Machine-learning estimates, not calculations

At the estimated HSE06 level, Na in an interstitial position paired with Na in an interstitial position in α-quartz SiO$_2$ (space group P3$_2$21) shows an E$_{bind}$ (isolated defects minus complex) for neutral defects of 3.46 eV. At the ML-predicted HSE06 level, a N monovacancy paired with Na in an interstitial position in wurtzite AlN shows an E$_{bind}$ (isolated defects minus complex) for V$_\text{N}$ (q = 0) + Na$_\text{i}$ (q = +1) -> (V$_\text{N}$-Na$_\text{i}$) (q = +1) of 0.89 eV. At the surrogate HSE06 level, a S atom occupying an O lattice site paired with Na in an interstitial position in bixbyite In$_2$O$_3$ shows an E$_{bind}$ (isolated defects minus complex) for neutral defects of 0.06 eV. According to estimated HSE06, a B atom occupying a Si lattice site paired with Na in an interstitial position in 4H-SiC has an E$_{bind}$ (isolated defects minus complex) for n-type limit, E$_F$ = E$_c$ of 0.93 eV. According to estimated HSE06, a Mo monovacancy paired with Cr in an interstitial position in molybdenite (MoS$_2$) (space group P6$_3$/mmc) has an E$_{bind}$ (isolated defects minus complex) for V$_\text{Mo}$ (q = -2) + Cr$_\text{i}$ (q = 0) -> (V$_\text{Mo}$-Cr$_\text{i}$) (q = -2) of 3.22 eV. According to ML-HSE06, a La atom occupying a Hf lattice site paired with a Hf monovacancy in ferroelectric orthorhombic HfO$_2$ has an E$_{bind}$ (isolated defects minus complex) for E$_F$ = E$_v$ + E$_g$/2 of -0.13 eV. According to surrogate HSE06, a Ti atom occupying a B lattice site paired with H in an interstitial position in h-BN has an E$_{bind}$ (isolated defects minus complex) for Ti$_\text{B}$ (q = +1) + H$_\text{i}$ (q = +1) -> (Ti$_\text{B}$-H$_\text{i}$) (q = +2) of -0.19 eV. According to ML-predicted HSE06, a Ti atom occupying a Zr lattice site paired with a Ti atom occupying a Zr lattice site in monoclinic ZrO$_2$ (space group P2$_1$/c) has an E$_{bind}$ (isolated defects minus complex) for Ti$_\text{Zr}$ (q = -1) + Ti$_\text{Zr}$ (q = -1) -> (Ti$_\text{Zr}$-Ti$_\text{Zr}$) (q = -2) of -0.11 eV. At the surrogate HSE06 level, a F atom occupying an O lattice site paired with a Sr atom occupying a Zn lattice site in InGaZnO$_4$ (space group P2/m) (ordered alloy phase) shows an E$_{bind}$ (isolated defects minus complex) for n-type limit, E$_F$ = E$_c$ of 0.28 eV. At the ML-estimated HSE06 level, a substitutional N impurity paired with a substitutional Zn impurity in diamond-cubic Ge shows an E$_{bind}$ (isolated defects minus complex) for n-type limit, E$_F$ = E$_c$ of 0.6 eV. According to ML-HSE06, a Sr atom occupying a Zr lattice site paired with an O monovacancy in HfZrO$_4$ (space group Pc) (ordered alloy phase) has an E$_{bind}$ (isolated defects minus complex) for neutral defects of 6.93 eV. According to ML-HSE06, a substitutional Pt impurity paired with Mn in an interstitial position in diamond cubic Si has an E$_{bind}$ (isolated defects minus complex) for Pt$_\text{Si}$ (q = -1) + Mn$_\text{i}$ (q = 0) -> (Pt$_\text{Si}$-Mn$_\text{i}$) (q = -1) of 1.46 eV.